These calculated values have been blurred a little, so none is exact

Compound; Case; Method; Result
monoclinic HfO2; nearest-neighbor pair of In at a Hf site and F substituting for O; approximate HSE06; binding energy (positive if they attract) (F_O(+1) + In_Hf(0) → F_O–In_Hf(+1)) 0.16 eV
c-Si; Ga at a site normally held by Si and an interstitial Co atom side by side; approximate HSE06; binding energy (positive if they attract) (between neutral defects) 1.67 eV